Estimates, from a fitted model

# ML-estimated energy gap [electronvolts]
Ba2Nb2O7 | 3.80
Mo0.3Hf0.7S2 | 1.07
NaMoS3 | 1.41
Ni0.95Cu0.05Cl2 | 3.13
LaNa3I6 | 3.96
Cs1.75Tl0.25NaVCl6 | 2.46
RuGe0.77Si0.23 | 0.17
Tb2ZrS5 | 1.60
Ba2TeGe2S6O | 2.68
K2SO3 | 6.19
V2Cu2S7 | 0.90
CsTa3S2O12 | 3.94
Ba2TiO3F2 | 3.49
In0.22Ga0.78P | 2.23
Sn2Sb2Te4Se | 0.51
Cs4Ca0.08Hg0.92Se4HO0.5 | 1.74
Ag0.75Tl0.25F | 3.01
tetragonal Cr0.15Re0.85O2 [P4_2/mnm] | 0.57
cobalt phosphoselenide | 0.43
SrMgSiSe4 | 3.21
Sr1.95Ca0.05NiWO6 [I4/m] | 3.17
CsPb2Cl3.7Br1.3 | 4.19
CsAgSnHgS4 | 1.96
monoclinic Mn2TaRuO6 [P2_1/c] | 1.20